Machine-learning estimates, not calculations

* B4 zinc(II) oxide, S_O–As_O pair: ML-HSE06 (remark: shallow levels aren't counted) (0/+) CTL above the VBM 1.24 eV
* polar orthorhombic hafnium dioxide [Pca21], O_i–Li_Hf pair: surrogate HSE06 (remark: shallow levels aren't counted) (3-/-) CTL above the VBM 2.03 eV
* IGZO [P2/m], O_i–Al_In pair, compositionally ordered alloy: ML-estimated HSE06 (remark: shallow levels aren't counted) (0/+) CTL above the VBM 0.89 eV
* 2H-molybdenum(IV) sulfide [P63/mmc], Cr_i–Si_S pair: estimated HSE06 (remark: shallow levels aren't counted) (0/+) CTL above the VBM 0.52 eV
* BN [F-43m], Zr on B's site next to interstitial Co: ML-predicted HSE06 (remark: shallow levels aren't counted) (+/2+) CTL above the VBM 3.33 eV
* cubic cerium(IV) oxide, Nb_Ce–F_O pair: ML-estimated HSE06 (remark: shallow levels aren't counted) (+/2+) CTL above the VBM 2.98 eV
* β-gallia [C2/m], Fe_i–P_Ga pair: ML-HSE06 (remark: shallow levels aren't counted) (0/+) CTL above the VBM 3.83 eV
* ordered Hf0.5Zr0.5O2 [Pc], La_Hf–Ge_Zr pair, compositionally ordered alloy: ML-predicted HSE06 (remark: shallow levels aren't counted) (3-/-) CTL above the VBM 4.4 eV
* monoclinic zirconium oxide [P21/c], Cu_i–C_O pair: ML-HSE06 (remark: shallow levels aren't counted) (0/2+) CTL above the VBM 2.64 eV
* rutile TiO2 [P42/mnm], Sc on Ti's site next to interstitial Cu: surrogate HSE06 (remark: shallow levels aren't counted) (+/2+) CTL above the VBM 0.37 eV
* alpha-stannous oxide, V_O–P_Sn pair: estimated HSE06 (remark: shallow levels aren't counted) (+/3+) CTL above the VBM 0.13 eV
* antiferrodistortive strontium titanium oxide, Ta_Ti–Al_Sr pair: ML-HSE06 (remark: shallow levels aren't counted) (+/2+) CTL above the VBM 3.37 eV
* bixbyite indium sesquioxide, Fe_i–Mn_In pair: ML-estimated HSE06 (remark: shallow levels aren't counted) (2+/3+) CTL above the VBM 0.74 eV
* cubic calcium fluoride, Te_F–Na_Ca pair: ML-predicted HSE06 (remark: shallow levels aren't counted) (0/+) CTL above the VBM 2.89 eV
* α-beryllia, complex formed by interstitial vanadium and interstitial H: ML-HSE06 (remark: shallow levels aren't counted) (4-/2-) CTL above the VBM 9.53 eV
* zinc-blende GaSb [F-43m], O on Sb's site next to Si on Ga's site: estimated HSE06 (remark: shallow levels aren't counted) (0/2+) CTL above the VBM 0.12 eV
* low quartz (silicon dioxide), Cr_i–As_Si pair: ML-predicted HSE06 (remark: shallow levels aren't counted) (+/2+) CTL above the VBM 1.38 eV
* rutile SnO2, pair made of Re at the Sn position and Sb at the Sn position: surrogate HSE06 (remark: shallow levels aren't counted) (+/2+) CTL above the VBM 2.82 eV
* hexagonal La2O3 [P-3m1], Mo on La's site next to interstitial F: ML-HSE06 (remark: shallow levels aren't counted) (4-/3-) CTL above the VBM 5.05 eV
* HfSiO4 [I41/amd], Ga on Hf's site next to Sn on Si's site: ML-HSE06 (remark: shallow levels aren't counted) (0/+) CTL above the VBM 0.4 eV
* zinc-blende cadmium telluride, Mn_Cd–Be_Cd pair: surrogate HSE06 (remark: shallow levels aren't counted) (-/0) CTL above the VBM 1.33 eV
* cubic zinc(II) selenide, Mn_i–Si_Zn pair: estimated HSE06 (remark: shallow levels aren't counted) (2+/3+) CTL above the VBM 0.98 eV
* corundum (aluminium oxide), Hf_Al–Fe_Al pair: estimated HSE06 (remark: shallow levels aren't counted) (+/2+) CTL above the VBM 0.69 eV
* wurtzite aluminum nitride, Mg_Al–Fe_Al pair: surrogate HSE06 (remark: shallow levels aren't counted) (0/+) CTL above the VBM 0.17 eV